glassy Ga0.2In0.06Te0.74 was studied in ML-r²SCAN+rVV10 (remark: a learned potential made the glass), where its modulus of elasticity equals 23.1 GPa. amorphous S56Sn25Ga19 oxide was studied in ML-r²SCAN+rVV10 (remark: a learned potential made the glass), where its modulus of elasticity equals 56 GPa. glassy Ge0.16Te0.78Se0.06 was studied in ML-r²SCAN+rVV10 (remark: a learned potential made the glass), where its modulus of elasticity equals 18.7 GPa. amorphous Y72Co19Al9 oxide was studied in ML-r²SCAN+rVV10 (remark: a learned potential made the glass), where its modulus of elasticity equals 112 GPa. amorphous Zr69Si20Ta11 oxide was studied in ML-r²SCAN+rVV10 (remark: a learned potential made the glass), where its modulus of elasticity equals 116 GPa. glassy Si0.48B0.35P0.17O1.91 was studied in ML-r²SCAN+rVV10 (remark: a learned potential made the glass), where its modulus of elasticity equals 47.3 GPa. amorphous Zn68H26W6 at 2.412 g/cm³ was studied in ML-r²SCAN+rVV10 (remark: a learned potential made the glass), where its modulus of elasticity equals 114 GPa. Within ML-r²SCAN+rVV10, amorphous Nb52Co31Bi17 oxide (remark: a learned potential made the glass) is found to have a modulus of elasticity of 71 GPa. glassy SiTaGaZrOxNy (Si:Ta:Ga:Zr = 48:36:9:7, O:N = 63:37) was studied in ML-r²SCAN+rVV10 (remark: a learned potential made the glass), where its modulus of elasticity equals 121 GPa. Within ML-r²SCAN+rVV10, glassy Ge0.11Sb0.41Se0.48 (remark: a learned potential made the glass) is found to have a modulus of elasticity of 22.3 GPa. Within ML-r²SCAN+rVV10, glassy Si0.05B0.27N0.24Se0.44 (3.049 g/cc) (remark: a learned potential made the glass) is found to have a modulus of elasticity of 138 GPa. Within ML-r2SCAN, amorphous Ti61Zr24Al15 (remark: a learned potential made the glass; the modulus is about 15% above a fully relaxed glass's) is found to have a modulus of elasticity of 91 GPa. non-crystalline Ni0.51Au0.38P0.11 was studied in ML-r2SCAN (remark: a learned potential made the glass; the modulus is about 15% above a fully relaxed glass's), where its modulus of elasticity equals 78 GPa. Within ML-r²SCAN+rVV10, glassy C–H (97 at.% C and 3 at.% H, 2.949 g/cc) (remark: a learned potential made the glass) is found to have a modulus of elasticity of 631 GPa. Within ML-r²SCAN+rVV10, glassy Ge0.24Te0.35Se0.41 (remark: a learned potential made the glass) is found to have a modulus of elasticity of 16.5 GPa. glassy Ga0.9Ca0.1O1.45 was studied in ML-r²SCAN+rVV10 (remark: a learned potential made the glass), where its modulus of elasticity equals 109 GPa.